Rough figures, taken from calculations and perturbed at random

We ran approximate HSE06 on substitutional La on the Hf sublattice paired with a Sn atom occupying a Hf site in baddeleyite-type HfO2 and found that its association energy for La_Hf(-1) + Sn_Hf(-2) → La_Hf–Sn_Hf(-3) is 0.25 eV.